# Surrogate-model predictions for known or invented materials

[ML-r2SCAN with hybrid band edges] amorphous Sc₀.₆Si₀.₄O₁.₀₃N₀.₄₄ gate dielectric on 4H-SiC (remark: a learned potential made the glass; this method failed a lab check): electron barrier height = 1.10 eV
[an ML model of a dielectric-dependent hybrid + spin-orbit coupling] Ca₀.₅Ba₀.₅ZrO₃/SrHfO₃ heterostructure, coherently strained to (001)-oriented YInO₃ (remark: this method failed a lab check): conduction band offset ΔEc (positive if lower in the first layer) = 0.82 eV
[ML-r2SCAN] amorphous Ga64Ca19Ba11Ta6 oxide (remark: a learned potential made the glass): ε(0) = 12.3
[ML-r2SCAN] AlLi₅SiSe₂ (P3̄m1), neutral V_Se, Se-rich chemical potentials: defect formation energy = 4.73 eV
[ML-r2SCAN] amorphous SiO2/HfO2 with an oxide layer of 75% La and 25% Eu (remark: a learned potential made the glass; this method failed a lab check; the HfO2 is largely crystalline): threshold voltage shift ΔVth = -0.597 V
[ML-r2SCAN+U] TiNiBi₂O₆ (R3) (remark: without LO-TO splitting): ω_max(Γ) = 694 cm⁻¹
[ML-r2SCAN] Zr₅Si₂ (C2/c), (111̄) surface plane: vacuum work function = 3.49 eV
[ML-r2SCAN] In₁₂Mn₅Eu₂ (R3̄m): estimated band gap = 0.00 eV
[ML-r2SCAN+rVV10 with HSE06 band edges] spinel-type ZnAl₂O₄ (001) with a K (110) overlayer: electron barrier height = 1.05 eV
[ML-r2SCAN] LiSrP (P63/mmc), (10-13) surface: specific surface energy = 0.82 J/m2
[ML-r2SCAN+rVV10] 1L WSSe (S side down)/Ni (100) interface: rigid work of separation = 1.52 J/m2
[an ML model of a dielectric-dependent hybrid + spin-orbit coupling] β-AlIn0.25Ga0.75O3/β-Ga2O3 on β-In0.25Ga1.75O3(010) (remark: this method failed a lab check): conduction band offset ΔEc (positive if lower in the first layer) = -0.63 eV
[ML-r2SCAN] melt-quenched amorphous tungsten-tantalum (55 at.% W and 45 at.% Ta) (remark: a learned potential made the glass; the modulus is about 15% above a fully relaxed glass's): Young's modulus of elasticity = 185 GPa
[ML-r2SCAN] Mn₃SbN (Pm3̄m), neutral V_Mn, Mn-rich chemical potentials: defect formation energy = 0.40 eV
[ML-r2SCAN] Ru2AlAs (Pmma): E_form = -0.41 eV atom⁻¹
[ML-r2SCAN+rVV10] CuRu₂Se₅ (Cmcm): E_form = -0.27 eV atom⁻¹
[ML-r2SCAN with HSE06 band edges] NiSi/β-Ga₂O₃ (001) metal-semiconductor junction (remark: this method failed a lab check): electron barrier height = 0.43 eV
[ML-HSE06] MgBeSe2 (P3m1), (10-12) surface, from the bulk band edges: VBM depth below vacuum = 6.30 eV
[ML-r2SCAN+rVV10] rutile-type RuO₂ (100) with a TiAl (101) overlayer (remark: this method failed a lab check): work of separation = 5.39 J/m2
[ML-r2SCAN+rVV10] glassy GeS₃ (remark: a learned potential made the glass): Young's modulus of elasticity = 11.7 GPa
[ML-r2SCAN+U+rVV10] MoZr₂O₇ (P2₁): E_form = -3.00 eV atom⁻¹
[ML-r2SCAN+rVV10] glassy germanium-silicon-arsenic-selenium (33 at.% Ge, 33 at.% Si, 10 at.% As and 24 at.% Se) (remark: a learned potential made the glass): Young's modulus of elasticity = 60 GPa
[ML-r2SCAN] Zr₅YN₈ (I4̄): estimated band gap = 0.00 eV
[ML-r2SCAN] Al (Fd-3m), dilute Mn solute: solution enthalpy referenced to the pure solute element = -0.53 eV